formula; functional; remark; interfacial work of separation [J/m^2]
zinc gallium selenide (100) (I-4)/thallium bismuth sulfide (10-14) (R-3m) junction, lattice match 2; ML-r²SCAN+rVV10; this method failed a lab check; 0.23
AlTi₄N₃(0001) (P6₃/mmc)/NdRhO₃(100) (Pnma) junction; ML-r²SCAN+rVV10; this method failed a lab check; 5.62
tantalum diboride (10-11) (P6/mmm)/magnesium titanate (0001) (R-3) junction; ML-r²SCAN+rVV10; this method failed a lab check; 0.91
titanium diboride (0001) (P6/mmm)/lanthanum vanadate (001) (P2₁/c) junction; ML-r²SCAN+rVV10; this method failed a lab check; 2.78
Fm-3m TaN(100) on Pm-3m SrTiO3(100), fit 2; ML-r²SCAN+rVV10; this method failed a lab check; 1.97
vanadium aluminum carbide (10-10) (P6₃/mmc)/cesium hexachlorostannate (111) (Fm-3m) junction; ML-r²SCAN+rVV10; this method failed a lab check; 0.55
HfSiS(001) (P4/nmm)/TiAlN₂(001) (P4/mmm) [rock salt (100)] junction; ML-r²SCAN+rVV10; this method failed a lab check; 1.38
MgAu(100) (Pm-3m)/disilicon dinitride oxide (010) (Cmc2₁) junction; ML-r²SCAN+rVV10; this method failed a lab check; 2.17
alumina(01-12) (R-3c)/AgCd₂GaS₄(100) (Pmn2₁) junction; ML-r²SCAN+rVV10; this method failed a lab check; 0.70
potassium bismuthide (10-11) (P6₃/mmc)/pentavanadium trisilicide (101) (I4/mcm) junction; ML-r²SCAN+rVV10; this method failed a lab check; 1.27
V₃B₂(100) (P4/mbm)/zinc orthostannate (001) (Imma) [spinel (100)] junction; ML-r²SCAN+rVV10; this method failed a lab check; 3.68
ScPt₃(110) (Pm-3m)/vanadium(100) (Im-3m) junction; ML-r²SCAN+rVV10; this method failed a lab check; 5.34
titanium carbide (100) (Fm-3m)/silica(110) (I-42d) junction; ML-r²SCAN+rVV10; this method failed a lab check; 1.44
alumina(01-12) (R-3c)/CaGa₄O₇(100) (C2/c) junction; ML-r²SCAN+rVV10; this method failed a lab check; 2.24
nickel carbide (10-14) (R-3c)/nickel monosilicide (011) (Pnma) junction, lattice match 4; ML-r²SCAN+rVV10; this method failed a lab check; 4.33
potassium trisulfide (010) (Cmc2₁)/calcium oxide (100) (Fm-3m) junction; ML-r²SCAN+rVV10; this method failed a lab check; 0.43
Fm-3m PbS(100) on P63/m Sr3GaN3(0001); ML-r²SCAN+rVV10; this method failed a lab check; 0.91
cobalt disilicide (111) (Fm-3m)/magnesium antimonate (101) (P4₂/mnm) junction; ML-r²SCAN+rVV10; this method failed a lab check; 2.25
strontium(10-10) (P6₃/mmc)/bismuth orthosilicate (100) (I-43d) junction; ML-r²SCAN+rVV10; this method failed a lab check; 3.02
cesium bromide (110) (Pm-3m)/magnesium oxide (100) (Fm-3m) junction; ML-r²SCAN+rVV10; this method failed a lab check; 0.25
Fm-3m Mg2Ge(111) on Fm-3m SnTe(100), fit 4; ML-r²SCAN+rVV10; this method failed a lab check; 0.70
zinc telluride (100) (F-43m)/lanthanum oxide (01-11) (P-3m1) junction; ML-r²SCAN+rVV10; this method failed a lab check; 0.76
scandium oxysulfide (0001) (P6₃/mmc)/magnesium(0001) (P6₃/mmc) junction, lattice match 2; ML-r²SCAN+rVV10; this method failed a lab check; 0.70
Cu₂ZnGeTe₄(100) (I-4)/gallium(III) sulfide (100) (C2/m) junction; ML-r²SCAN+rVV10; this method failed a lab check; 0.12